However they are worded, all statements below give machine-learned estimates of the named method's results, not calculations or measurements. Some random noise has been added.

ML-estimated r2SCAN interfacial dopant segregation energy for the NbGe$_2$/Si(110) heterointerface hosting a single Li interstitial (remark: an idealized interface): about -0.79 eV.
At the ML-estimated HSE06 level, the E_bind (positive means attraction) for neutral defects for a pair made of W at an interstitial site and Mn at an interstitial site in zinc-blende Si₀.₅Ge₀.₅ (ordered alloy) is about 0.7 eV.
As for a defect pair of a substitutional Se impurity at the Si site and a substitutional Sr impurity at the Si site (SeSi–SrSi) in zincblende GeSi (alloy in an ordered configuration), the binding energy (positive if they attract) (between neutral defects) with ML-estimated HSE06 comes out at about 1.9 eV.
We report the ML-estimated r2SCAN+rVV10 film-substrate work of separation (including relaxation, with the impurity remaining on the surface where it is more stable) for an interface holding 1.1e15 atoms/cm² of Al between Rh(001) and IrO$_2$(100) (rutile type) (remark: this method has passed no lab check, and failed one on pairs that react) as about 4.07 J/m2.
In the ML-estimated HSE06 description of the W–Pd complex (W_{Y}–Pdᵢ) in cubic yttrium oxide (Ia3̄), the binding energy (neutral defects, energy released on pairing) is about 1.6 eV.
For a vacancy whose nearest neighbours include one P and one Ge in diamond cubic Si, we find the ML-estimated HSE06 vacancy-dopant cluster binding energy (amount by which the neutral cluster lies below all its isolated neutral parts) to be 2.2 eV.
ML-estimated r2SCAN+rVV10 | Ti-ended Ti$_2$AlN(0001) (211 MAX type) coated with Bi(0001), with Cl at a dose of 4.9e14 cm^-2 at the boundary (remark: this method has passed no lab check, and failed one on pairs that react) | relaxed separation energy per unit area | 0.57 J/m2
In this work, the dopant segregation energy for the W_i defect at the interface between Pt$_2$Ge (Fe2P type) and Si(111) (remark: an idealized interface) at the ML-estimated r2SCAN level is -2.0 eV.
In ML-estimated r2SCAN+rVV10, the film-substrate work of separation (including relaxation, with the impurity remaining on the surface where it is more stable) associated with a layer of Ru(0001) on a substrate of Si$_3$N$_4$(10$\bar{1}$0) (β-silicon nitride structure) with an amount of C equivalent to 3/4 ML sandwiched between them (remark: this method failed its lab check) is about 3.0 J/m2.
With the ML-estimated HSE06 functional, the binding energy E_b for neutral defects (positive means attraction) for a nearest-neighbor Mo_Si–Ga_Si pair in 4H-carborundum (No. 186) works out to 0.98 eV.
The short answer is that the ML-estimated HSE06 trap binding energy (last interstitial only, all species neutral, positive if trapped) for interstitial Cr attached to the ZnV cluster in Ge is 2.87 eV.
ML-estimated r2SCAN puts the work of separation after relaxation for the Zr(0001)/AlF$_3$(11$\bar{2}$0) (rhombohedral trifluoride type) interface with an amount of S equivalent to 1/4 ML (remark: not checked against measurements) at 0.8 J/m2.
According to ML-estimated HSE06, the overall binding energy for the vacancy-centred Bi3SiV cluster in α-germanium (remark: all defects neutral) equals 4.8 eV.
The relaxed separation work obtained with ML-estimated r2SCAN+rVV10 for Cr(110) on Y$_2$SiO$_5$(001) (X2 oxyorthosilicate type) with 3.5e14 atoms/cm² of Zr between them (remark: this method failed a lab check: a work of adhesion's change between two substrates) is 2.20 J/m2.
The capture energy (drop in energy on adding one neutral interstitial to the neutral cluster) obtained with ML-estimated HSE06 for the Ta_i defect attached to the BeV cluster in α-Ge is 3.78 eV.
